Calculated results with some random noise added

compound  space group  case  method  result
cadmium(II) telluride (CdTe)  -  V_Cd-Na_Cd complex  approximate HSE06  ε(0/-1) − E_v 0.24 eV
gallium monoarsenide (GaAs)  -  Hᵢ-Sn_Ga complex  approximate HSE06  E_bind (positive if bound) for neutral defects 1.53 eV
ordered Hf₀.₅Zr₀.₅O₂  Pc  V_O-La_Zr complex, long-range-ordered alloy  approximate HSE06  E_c − ε(-1/-3) -0.04 eV
lanthanum sesquioxide (La₂O₃)  P3̄m1  Snᵢ diffusion, hexagonal, q = +4  approximate HSE06  migration barrier within the (0 0 1) plane 1.32 eV